Estimates for ideal, clean interfaces

Q: What does surrogate r2SCAN+rVV10 give for SiS2(010) covered by NbAs(103) (remark: this method failed a lab check: work of separation)?
A: The interfacial work of separation is 0.3 J m⁻².

Q: What does surrogate r2SCAN+rVV10 give for LaCuOSe(100) covered by Ta2Ni(211) (remark: this method failed a lab check: work of separation)?
A: The interfacial work of separation is 2.4 J m⁻².

Q: What does surrogate r2SCAN+rVV10 give for Ge(100) covered by KMgH3(100)?
A: The interfacial work of separation is 1.3 J m⁻².

Q: What does surrogate r2SCAN+rVV10 give for ThRh3(110) covered by Ag2F(01-11)?
A: The interfacial work of separation is 2.4 J m⁻².

Task: estimate the surrogate r2SCAN+rVV10 result for Ca3AsN(100) covered by Ni(110) (remark: this method failed a lab check: work of separation).
Answer: interfacial work of separation 1.5 J m⁻²

Q: What does surrogate r2SCAN+rVV10 give for P63/mmc Mg(10-10) on Fm-3m LiBr(100) (remark: this method failed a lab check: work of separation)?
A: The interfacial work of separation is 0.2 J m⁻².

Task: estimate the surrogate r2SCAN+rVV10 result for AlN(11-20) covered by Ra(110) (remark: this method failed a lab check: work of separation).
Answer: interfacial work of separation 0.9 J m⁻²

Q: What does surrogate r2SCAN+rVV10 give for tetragonal GeO2(100) covered by SrS(100)?
A: The interfacial work of separation is 0.7 J m⁻².

Q: What does surrogate r2SCAN+rVV10 give for Ta2Ni(110) covered by In(110)?
A: The interfacial work of separation is 3.1 J m⁻².

Task: estimate the surrogate r2SCAN+rVV10 result for LaRhO3(110) covered by FePd(101) (remark: this method failed a lab check: work of separation).
Answer: interfacial work of separation 2.2 J m⁻²

Task: estimate the surrogate r2SCAN+rVV10 result for NiGe(011) covered by Pt2Te3(0001).
Answer: interfacial work of separation 0.8 J m⁻²

Task: estimate the surrogate r2SCAN+rVV10 result for GaAs(110) covered by LaB6(111) (remark: this method failed a lab check: work of separation).
Answer: interfacial work of separation 0.9 J m⁻²

Q: What does surrogate r2SCAN+rVV10 give for Y3Ge4(001) covered by Pd2B(101)?
A: The interfacial work of separation is 2.6 J m⁻².

Task: estimate the surrogate r2SCAN+rVV10 result for Fm-3m VH2(110) on P3121 AlAsO4(01-12) (remark: this method failed a lab check: work of separation).
Answer: interfacial work of separation 2.1 J m⁻²

Task: estimate the surrogate r2SCAN+rVV10 result for CaCd2Sb2(10-11) covered by Nb3B2(100) (remark: this method failed a lab check: work of separation).
Answer: interfacial work of separation 2 J m⁻²

Q: What does surrogate r2SCAN+rVV10 give for ZnAs2(100) covered by LaCuO3(01-12) (remark: this method failed a lab check: work of separation)?
A: The interfacial work of separation is 2.3 J m⁻².

Task: estimate the surrogate r2SCAN+rVV10 result for NaMgAs(101) covered by Hf(0001) (remark: this method failed a lab check: work of separation).
Answer: interfacial work of separation 1.3 J m⁻²

Task: estimate the surrogate r2SCAN+rVV10 result for MgI2(0001) covered by Nb3Au(111) (remark: this method failed a lab check: work of separation).
Answer: interfacial work of separation 0.7 J m⁻²

Q: What does surrogate r2SCAN+rVV10 give for RbBr(100) covered by V2AlC(0001) (remark: this method failed a lab check: work of separation)?
A: The interfacial work of separation is 0.5 J m⁻².

Task: estimate the surrogate r2SCAN+rVV10 result for P6/mmm ScB2(0001) on I-4 Zr3Te(110).
Answer: interfacial work of separation 7.5 J m⁻²

Q: What does surrogate r2SCAN+rVV10 give for BaZnO2(01-12) covered by TaMoN(001) (remark: this method failed a lab check: work of separation)?
A: The interfacial work of separation is 1.5 J m⁻².

Q: What does surrogate r2SCAN+rVV10 give for Ir(001) on Sc2Si2O7(110) (thortveitite structure) (remark: this method failed a lab check: a work of adhesion's change between two substrates)?
A: The interfacial work of separation is 1.2 J m⁻².

Task: estimate the surrogate r2SCAN+rVV10 result for SrWO4(101) covered by SrF2(111).
Answer: interfacial work of separation 0.5 J m⁻²

Q: What does surrogate r2SCAN+rVV10 give for YP(100) covered by NiAs(10-10)?
A: The interfacial work of separation is 0.9 J m⁻².

Q: What does surrogate r2SCAN+rVV10 give for KZnF3(110) covered by Sr3SiO(100)?
A: The interfacial work of separation is 0.8 J m⁻².

Task: estimate the surrogate r2SCAN+rVV10 result for AgI(110) covered by BaZrO3(110).
Answer: interfacial work of separation 0.6 J m⁻²

Q: What does surrogate r2SCAN+rVV10 give for BaAgP(0001) covered by CuAl2(101) (remark: this method failed a lab check: work of separation)?
A: The interfacial work of separation is 0.8 J m⁻².

Task: estimate the surrogate r2SCAN+rVV10 result for C2/m TaAs2(20-1) on Pm-3n Mo3Ga(110).
Answer: interfacial work of separation 3.4 J m⁻²

Q: What does surrogate r2SCAN+rVV10 give for Ga2Se3(010) covered by TaAs(001) (remark: this method failed a lab check: work of separation)?
A: The interfacial work of separation is 2.2 J m⁻².

Q: What does surrogate r2SCAN+rVV10 give for CrCl3(0001) covered by In(101) (remark: this method failed a lab check: work of separation)?
A: The interfacial work of separation is 0.3 J m⁻².

Task: estimate the surrogate r2SCAN+rVV10 result for Pb(001) on W2C(111) (ζ-Fe2N structure) (remark: this method has passed no lab check, and failed one on pairs that react).
Answer: interfacial work of separation 2 J m⁻²

Task: estimate the surrogate r2SCAN+rVV10 result for cubic ZrO2(111) covered by Y2C(0001) (remark: this method failed a lab check: work of separation).
Answer: interfacial work of separation 2.2 J m⁻²